Estimated by a model fitted to DFT

We ran surrogate r2SCAN on interstitial hafnium diffusion in Si (Fd-3m) (diamond-cubic, charge +2) and found that its diffusion barrier is 1.87 eV. When the Zr_Al-K_i pair in α-Al2O3 is calculated with estimated HSE06, the neutral binding energy is 1.88 eV. We ran ML-estimated HSE06 on the nearest-neighbour pair of a single Nb atom replacing Hf and interstitial Cu in monoclinic HfO2 (P21/c) (remark: shallow levels aren't counted) and found that its +3/+2 level, VBM-referenced is 2.08 eV. When the B_C-P_C complex in 3C-SiC is calculated with ML-estimated HSE06, the binding energy with pair and constituents neutral is 2.08 eV. When Y on Ti's site next to Zn on Ti's site in anatase TiO2 is calculated with estimated HSE06, the binding energy of the neutral pair is 0.63 eV. We ran ML-r2SCAN on yttrium migration by the interstitial mechanism in ZrO2 (P42/nmc) (tetragonal, charge +1) and found that its migration barrier is 1.86 eV. We ran surrogate HSE06 on a complex of a single Mn interstitial and As substituting for N at nearest-neighbour separation in wurtzite AlN (remark: shallow levels aren't counted) and found that its energy of the +4/+3 transition above the valence band top is 0.1 eV. When the first-neighbour pair formed by the Ge-on-Hf substitution and the Lu-on-Zr substitution in HfZrO4 (Pc) (an ordered alloy) is calculated with ML-HSE06 (remark: shallow levels aren't counted), the location of ε(-1/-3) above the valence band edge is 4.39 eV. We ran ML-HSE06 on interstitial Ga next to interstitial Ni in wurtzite GaN and found that its binding energy in the neutral charge state is 0.76 eV.